Learned estimates of DFT results for known or invented materials:

[ML-DFT-r2SCAN] Hf2NiAl (P21/m): ε_2 at 5 eV excluding the intraband (Drude) term = 9.1
[ML-r²SCAN+rVV10] In4Te5 (#164): ε_2 at 5 eV excluding the intraband (Drude) term = 7.37
[ML-DFT-r2SCAN] OsZn4 (I4/m): ε_2 at 5 eV excluding the intraband (Drude) term = 11.7
[ML-DFT-r2SCAN] In6SbAs5 (#12): ε_2 at 5 eV excluding the intraband (Drude) term = 6.77
[ML-DFT-r2SCAN] La3Ag3Al2 (#6): ε_2 at 5 eV excluding the intraband (Drude) term = 6.50
[ML-DFT-r2SCAN] SGa2Sn (#123): ε_2 at 5 eV excluding the intraband (Drude) term = 5.19
[ML-DFT-r2SCAN] Ca2V2W3 (R-3m): ε_2 at 5 eV excluding the intraband (Drude) term = 9.1
[ML-DFT-r2SCAN] Cr3Ge (#194): ε_2 at 5 eV excluding the intraband (Drude) term = 10.5
[ML-DFT-r2SCAN] Sc2NiSn2 (#12): ε_2 at 5 eV excluding the intraband (Drude) term = 9.8
[ML-DFT-r2SCAN] Ni6Pd5Ge6 (Cmm2): ε_2 at 5 eV excluding the intraband (Drude) term = 9.1
[ML-DFT-r2SCAN] Ti4TaPd3 (#123): ε_2 at 5 eV excluding the intraband (Drude) term = 10.5
[ML-DFT-r2SCAN] La2Pd4GaGe3 (P-4m2): ε_2 at 5 eV excluding the intraband (Drude) term = 7.82
[ML-DFT-r2SCAN] Ti2RhGa (#65): ε_2 at 5 eV excluding the intraband (Drude) term = 10.8
[ML-DFT-r2SCAN] Ho2TiAlVFe4 (#194): ε_2 at 5 eV excluding the intraband (Drude) term = 7.12
[ML-DFT-r2SCAN] Ge2Pd5Pt5 (#12): ε_2 at 5 eV excluding the intraband (Drude) term = 6.31
[ML-DFT-r2SCAN] GeZrN (#156): ε_2 at 5 eV excluding the intraband (Drude) term = 8.9